cubic TiIrAs in F-43m by ML-r2SCAN -> high-frequency dielectric constant ε∞ (r2SCAN) 17.4
ZnIn2Te4 in P-42m by ML-HSE06 -> optical permittivity ε_opt 8.2
orthorhombic RbScMnSe3 in C222_1 by ML-HSE06 -> optical permittivity ε_opt 5.22
orthorhombic LaMgVO5 in Cmce by ML-HSE06 -> optical permittivity ε_opt 3.61
tetragonal MgPr2Te4 in I-42d by ML-r2SCAN -> optical permittivity ε_opt 10.3
Zn2BCr3S8 in R-3m by ML-r²SCAN and HSE06 -> optical permittivity ε_opt 7.52
triclinic In2Ag2TeSe2S in P1 by ML-HSE06 -> optical permittivity ε_opt 7.04
RbNaCaI3Br in Cmc21 by ML-r2SCAN -> high-frequency dielectric constant ε∞ (r2SCAN) 3.03
rhombohedral RbK2Au3As2 in R-3m by ML-r2SCAN -> high-frequency dielectric constant ε∞ (r2SCAN) 8.4
orthorhombic GaSbO4 (gallium antimonate) in Pbcn by ML-r2SCAN -> high-frequency dielectric constant ε∞ (r2SCAN) 4.22
cubic In2Sn2O7 in Fd-3m by ML-HSE06 -> optical permittivity ε_opt 4.19
α-copper pyroarsenate by ML-r²SCAN and HSE06 -> optical permittivity ε_opt 3.37
cubic KTiF5 in Pa-3 by ML-r2SCAN -> optical permittivity ε_opt 2.25
tetragonal KCoO2 in I-42d by ML-r²SCAN+U and HSE06 -> optical permittivity ε_opt 4.15
monoclinic PrNb7O19 in C2 by ML-r2SCAN -> optical permittivity ε_opt 5.69
trigonal Sc3Al2W2N9 in P-3 by ML-r2SCAN -> optical permittivity ε_opt 6.42
tetragonal SiAs2Se3 in P4_12_12 by ML-HSE06, on the structure from r²SCAN+rVV10 -> HSE06 electronic dielectric constant 6.31
ScBiB9P3S12 in Pnma by ML-r2SCAN -> high-frequency dielectric constant ε∞ (r2SCAN) 7.02
C16H11OCl in P1 by ML-PBE0 -> optical permittivity ε_opt 2.94
tetragonal Ba3IH5 in P4/nmm by ML-r2SCAN -> high-frequency dielectric constant ε∞ (r2SCAN) 4.02
monoclinic MgMoO4 (magnesium molybdate) in C2/m by ML-HSE06 -> optical permittivity ε_opt 3.04
orthorhombic Ga2TaSbO8 in Cmmm by ML-HSE06 -> optical permittivity ε_opt 4.19
PbTiO3 in R3m by ML-r2SCAN -> optical permittivity ε_opt 6.55
Mg3BeCdSi3Se4S2 in I-42m by ML-r²SCAN and r²SCAN+rVV10 -> optical permittivity ε_opt 6.10